## orthorhombic Ti3IrO8 (space group Immm)
ML-r2SCAN meta-GGA results
mean linear thermal expansion at 300 K: 6.1 ppm/K

## cubic ThMoTcGe2 (space group P4332)
ML-r2SCAN meta-GGA results
mean linear thermal expansion at 300 K: 8.0 ppm/K